Estimates for ideal, clean interfaces

{"formula": "Ni(001) on top of BaWO4(001)", "xc": "ML-r2SCAN+rVV10", "remark": "this method failed a lab check: a work of adhesion's change between two substrates", "work of separation (WoS) [J/m^2]": 1}
{"formula": "Cmcm Pd3S(111) on Cmce CoGe2(110)", "xc": "ML-r2SCAN+rVV10", "work of interfacial separation [J/m^2]": 3.15}
{"formula": "R-3m Bi4Se3(0001) on R-3m Sr2NBr(10-11)", "xc": "ML-r2SCAN+rVV10", "remark": "this method failed a lab check: work of separation", "work of interfacial separation [J/m^2]": 0.46}
{"formula": "R32 Ni3S2(10-11) covered by Fdd2 Y3Ge5(011)", "xc": "ML-r2SCAN+rVV10", "work of interfacial separation [J/m^2]": 1.65}
{"formula": "Cmc21 K2Se3(100) covered by I41/amd TiO2(101)", "xc": "ML-r2SCAN+rVV10", "work of interfacial separation [J/m^2]": 0.54}
{"formula": "I4122 CdAs2(110) covered by P6/mmm TaB2(10-11)", "xc": "ML-r2SCAN+rVV10", "remark": "this method failed a lab check: work of separation", "work of interfacial separation [J/m^2]": 1.14}
{"formula": "I41/a SrMoO4(101) covered by R-3m RbDyO2(0001)", "xc": "ML-r2SCAN+rVV10", "work of interfacial separation [J/m^2]": 0.53}
{"formula": "AgMg(110) on LaScO3(001) (orthorhombic perovskite structure)", "xc": "ML-r2SCAN+rVV10", "remark": "this method failed a lab check: a work of adhesion's change between two substrates", "work of separation (WoS) [J/m^2]": 1.33}
{"formula": "I-42d ZnSnAs2(101) covered by I-42d CuInSe2(101)", "xc": "ML-r2SCAN+rVV10", "work of interfacial separation [J/m^2]": 0.82}
{"formula": "Pm-3n Nb3Sn(100) covered by P63/m Nb3Te4(10-10)", "xc": "ML-r2SCAN+rVV10", "work of interfacial separation [J/m^2]": 2.06}
{"formula": "P63/mmc Hf(0001) covered by P63/mcm Hf5Al3N(0001)", "xc": "ML-r2SCAN+rVV10", "work of interfacial separation [J/m^2]": 3.91}
{"formula": "Pm-3m Ba3SnO(100) covered by I41md TaP(103)", "xc": "ML-r2SCAN+rVV10", "work of interfacial separation [J/m^2]": 1.75}
{"formula": "Pm-3m HoTl(111) covered by P6/mmm TaB2(0001)", "xc": "ML-r2SCAN+rVV10", "work of interfacial separation [J/m^2]": 3.55}
{"formula": "P-3m1 SrMg2Bi2(10-11) covered by I4/mmm TaNi2(001)", "xc": "ML-r2SCAN+rVV10", "remark": "this method failed a lab check: work of separation", "work of interfacial separation [J/m^2]": 1.76}
{"formula": "P63/mmc Mg(10-11) covered by I4/mcm CoSn2(101)", "xc": "ML-r2SCAN+rVV10", "work of interfacial separation [J/m^2]": 1.39}
{"formula": "Fd-3m ZrMo2(111) covered by Pnma Cr3C2(001)", "xc": "ML-r2SCAN+rVV10", "work of interfacial separation [J/m^2]": 5.55}